{"compound": "amorphous Al–Ti–O (28.1 at.% Al, 9.9 at.% Ti and 62 at.% O)", "method": "ML-r2SCAN+rVV10", "remark": "a learned potential made the glass", "Young's modulus (Y) [GPa]": 153}
{"compound": "amorphous WNiN (atomic ratio W:Ni:N = 54:37:9)", "method": "ML-r2SCAN", "remark": "a learned potential made the glass; the modulus is about 15% above a fully relaxed glass's", "Young's modulus (Y) [GPa]": 199}